Surrogate-model predictions for materials that may not exist (not first-principles results):

Compound & Space group & Method & Result \\
\hline
hafnium titanium tin oxide Hf$_4$TiSn$_3$O$_{16}$ & Immm, no. 71 & ML-DFT-r2SCAN & F$_{vib}$ including zero-point energy at 1000 K -208 meV atom⁻¹ \\
Cr2ZrCo2 & P4/mbm & ML-DFT-r2SCAN & estimated band gap with SOC 0.0 eV \\
Fe-Ir-Zn compound FeIr$_2$Zn$_5$ & I4/mmm, no. 139 & ML-DFT-r2SCAN & 13 component of the elastic stiffness tensor in Voigt notation 150 GPa \\
SrLa2Si3O8 & I4/mmm & ML-DFT-r2SCAN & Fröhlich electron-phonon coupling parameter for holes 2.9 \\
Tb-Nb-Ru compound TbNbRu$_2$ & Fm-3m, no. 225 & ML-DFT-r2SCAN & Im ε$_{inter}$ at ħω = 1 eV 46 \\
yttrium nickel ruthenium germanide YNiRuGe$_2$ & I-4m2, no. 119 & ML-DFT-r2SCAN & ρλ along the worst axis 21 ×10⁻¹⁶ Ω m² \\
Zn$_2$Cd$_3$TeSe$_4$ & Imm2, no. 44 & ML-r2SCAN+rVV10 and r2SCAN & magnitude of d$_h$ 0.3 pC/N \\
Cd$_2$SeO & P-4m2, no. 115 & ML-r2SCAN+rVV10 & phonon band centre 182 1/cm \\
Mn$_4$CaSeS$_6$ & R3, no. 146 & ML-r2SCAN+rVV10 & atomization energy per atom 4.2 eV per atom \\
Sc-Cu-Zr compound ScCu$_5$Zr$_4$ & P4/mmm, no. 123 & ML-DFT-r2SCAN & Im ε$_{inter}$ at ħω = 5 eV 9 \\
niobium vanadium boride Nb$_4$VB$_6$ & Cmmm, no. 65 & ML-DFT-r2SCAN & 44 component of the elastic stiffness tensor in Voigt notation 231 GPa \\
Cu-Os-Pt-Au compound Cu$_2$OsPt$_3$Au$_4$ & R-3m, no. 166 & ML-DFT-r2SCAN & atomization energy per atom 4.6 eV per atom \\
cesium metaniobate & Pna2$_1$, no. 33 & ML-DFT-r2SCAN & r2SCAN E$_g$ w/o SOC 3.8 eV \\
MoFe$_2$Sr$_2$PO$_{10}$(110) & P4$_2$/nnm, no. 134 & ML-r2SCAN+U & filled surface-state level above E$_v$ 0.39 eV \\
Sc-Ga-Mg compound ScGaMg & R3m, no. 160 & ML-DFT-r2SCAN & mean sound speed 3.9 km/s \\
calcium tin tungsten oxide CaSn$_2$WO$_8$ & C2/m, no. 12 & ML-DFT-r2SCAN & electron effective mass for density of states calculations 1.3 mₑ \\